Machine-learning estimates, not calculations

Ir3Si4(100) (Pnma)/C(100) (Fd-3m) junction / ML-estimated r²SCAN+rVV10 (remark: this method failed a lab check: work of separation) / work of separation (WoS) 4.6 J m⁻²
F-43m AlSb(110) on Pmna PdP2O6(010) / ML-estimated r²SCAN+rVV10 / work of separation (WoS) 0.76 J m⁻²
CoPt(001) (P4/mmm)/BiFeO3(11-20) (R3c) junction / ML-estimated r²SCAN+rVV10 (remark: this method failed a lab check: work of separation) / work of separation (WoS) 2.62 J m⁻²
HgIn(10-14) (R-3m)/PdAs2(100) (Pa-3) junction / ML-estimated r²SCAN+rVV10 / work of separation (WoS) 1.38 J m⁻²
K(110) on TaN(001) (rock salt structure) / ML-estimated r²SCAN+rVV10 (remark: this method has passed no lab check, and failed one on pairs that react) / interfacial cleavage energy 0.68 J m⁻²
Nb3Au(100) (Pm-3n)/BeSe(100) (F-43m) junction / ML-estimated r²SCAN+rVV10 (remark: this method failed a lab check: work of separation) / work of separation (WoS) 2.42 J m⁻²
TiB(210) (Pnma)/BaAg5(10-10) (P6/mmm) junction / ML-estimated r²SCAN+rVV10 / work of separation (WoS) 2.1 J m⁻²
Hf2Ge(101) (I4/mcm)/Ti2O3(11-20) (R-3c) junction / ML-estimated r²SCAN+rVV10 / work of separation (WoS) 2.24 J m⁻²